Output of a DFT surrogate (not simulated directly):

| compound | space group | case | method | remark | result |
|---|---|---|---|---|---|
| Cu₂Mg₂Sr | C2/m, #12 | (101) face | ML-RPBE | - | adsorption energy of O by RPBE -1.8 eV |
| film of CsBr(110) on AlSb(100) | - | - | ML-r²SCAN+rVV10 with HSE06 band edges | - | valence offset (film less substrate) -3.0 eV |
| film of HfO₂(011) (Pbca) on CaGa₄O₇(100) | - | - | ML-r²SCAN+rVV10 with HSE06 band edges | - | valence offset (film less substrate) -0.4 eV |
| Cd₃V₂O₈ | P2₁/c, #14 | germanium substituting for vanadium, at the defect's most favorable μ limit | ML-r²SCAN with HSE06 band edges | further charges may be stable | formation energy with Fermi level in mid gap 0.9 eV |
| CdS/InP₀.₆₈₇₅As₀.₃₁₂₅ interface on InP(001) | - | - | ML-HSE06+SOC | this method failed a lab check | hole barrier from the first layer into the second -1.1 eV |
| MoOs on a-ZrO₂ | - | - | ML-r²SCAN | a learned potential made the glass; this method failed a lab check | effective work function 4.2 eV |
| Li3TiF6 | C2/c | - | ML-PBEsol+U | - | electronic permittivity 2.2 |
| amorphous SiO₂–HfO₂ dielectric stack incorporating a layer of Bi–Al–O with cation fractions of 75% Bi and 25% Al | - | - | ML-r²SCAN | a learned potential made the glass; this method failed a lab check; the HfO2 is largely crystalline | threshold shift -0.58 V |
| V₃CsO₈ | C2/m, #12 | - | ML-r²SCAN+U and HSE06 | - | electronic permittivity 3.8 |
| TiMn | Pm-3m | - | ML-r²SCAN | - | bulk modulus 93 GPa |
| FeSe | F4̄3m, #216 | - | ML-r²SCAN | - | mean lattice thermal conductivity with one isotope of each element at 300 K by the Boltzmann equation in r2SCAN 16 W/(m K) |
| MgBeTeSe | R3m | Li on Mg's site | ML-HSE06 | further charges may be stable | transition level above valence band (0/-1) 0.3 eV |
| Co on InAlP2(001) | - | - | ML-r²SCAN | - | interface energy 1.3 J/m² |
| CaB₁₂H₁₂ | C2/c, #15 | - | ML-r²SCAN | - | mean electron mass 0.9 electron masses |
| HfSi on a-Al₂O₃ | - | - | ML-r²SCAN | a learned potential made the glass; this method failed a lab check | effective work function 3.7 eV |
| 4H-SiC channel with an a-Y₀.₆La₀.₄O₁.₅ dielectric | - | - | ML-r²SCAN with hybrid band edges | a learned potential made the glass; this method failed a lab check | electron barrier 0.0 eV |